Surrogate-model predictions

- P63/mmc Ru(10-10) on C2/m Ni3Sn4(100): ML-predicted r2SCAN+rVV10 work of separation (WoS) 3.7 J/m2
- Pb(001) on MgTiO3(0001) (ilmenite structure): ML-predicted r2SCAN+rVV10 (remark: this method failed a lab check: a work of adhesion's change between two substrates) interfacial cleavage energy 0.5 J/m2
- Pd2B(110) deposited on MgV2O6(10-1): ML-predicted r2SCAN+rVV10 (remark: this method failed a lab check: work of separation) work of separation (WoS) 0.9 J/m2
- K(100) deposited on RuAl(111): ML-predicted r2SCAN+rVV10 work of separation (WoS) 1.5 J/m2
- Pm-3m YbIn(100) on Pnnm CrB4(101): ML-predicted r2SCAN+rVV10 work of separation (WoS) 2.9 J/m2
- Im-3m Nb(100) on I4/mcm Ni2B(101): ML-predicted r2SCAN+rVV10 work of separation (WoS) 4.9 J/m2
- WC(10-10) deposited on TaO2(110): ML-predicted r2SCAN+rVV10 work of separation (WoS) 2.6 J/m2
- Fd-3m Ge(111) on I41/a SrZnF4(112): ML-predicted r2SCAN+rVV10 work of separation (WoS) 0.9 J/m2